# Estimates from a network trained on simulations for known or invented materials (not calculations)

We ran ML-r²SCAN on the (102) facet of Al$_3$ScAs$_4$ in #121 and found that its γ$_{surf}$ is 0.76 J/m². When the (10-11) surface of TiW6Fe in R-3m is calculated with ML-r²SCAN, the γ$_{surf}$ is 3.34 J/m².